Machine-learning estimates for possibly hypothetical materials (not simulated directly):

[ML-HSE06 + SOC] In0.125Ga0.875Sb/InP on InAs(001) (remark: this method failed a lab check): E_c(InP) - E_c(In0.125Ga0.875Sb) = -0.38 eV
[ML-HSE06 + SOC] Al0.875In0.125As/InP interface, (001) orientation, at the in-plane lattice constant of In0.1875Ga0.8125As (remark: this method failed a lab check): E_c(InP) - E_c(In0.125Al0.875As) = -0.42 eV
[ML-HSE06 + SOC] GaAs/In0.1875Al0.75Ga0.0625P interface, (001) orientation, at the in-plane lattice constant of GaP (remark: this method failed a lab check): E_c(In0.1875Al0.75Ga0.0625P) - E_c(GaAs) = -0.41 eV
[ML-HSE06 + SOC] In0.125Ga0.875As0.25Sb0.75/Ga0.0625In0.9375As interface, (001) orientation, at the in-plane lattice constant of InP (remark: this method failed a lab check): E_c(In0.9375Ga0.0625As) - E_c(In0.125Ga0.875As0.25Sb0.75) = -0.73 eV